Surrogate-model predictions

compound & symmetry & system & method & migration barrier [eV] \\
\hline
θ-alumina & C2/m, no. 12 & interstitial N (N$_{i}$) diffusion, charge state +3 & ML-HSE & 1.36 \\
In2O3 & Ia-3 & Sn migration by the interstitial mechanism, bixbyite, charge 0 & ML-predicted r²SCAN & 1.3 \\
β-gallium oxide & C2/m, no. 12 & interstitial N (N$_{i}$) diffusion, charge state +5 & ML-predicted r²SCAN & 1.59 \\
zircon-type hafnium silicate & I4$_1$/amd, no. 141 & interstitial vanadium diffusion, charge state +3 & estimated r²SCAN & 0.79 \\
zinc-blende ZnS & F$\bar{4}$3m, no. 216 & interstitial Ru (Ru$_{i}$) diffusion, charge state +1 & surrogate HSE & 0.86 \\
CdTe & F-43m & Ge migration by the interstitial mechanism, zinc-blende, charge +2 & estimated r²SCAN & 0.79 \\
rhombohedral lithium tantalate & R3c, no. 161 & interstitial Mn (Mn$_{i}$) diffusion, charge state +3 & ML-r²SCAN & 1.55 \\
InGaAs2 & P-4m2 & Re migration by the interstitial mechanism, ordered zinc-blende, charge +2 & ML-predicted r²SCAN & 0.82 \\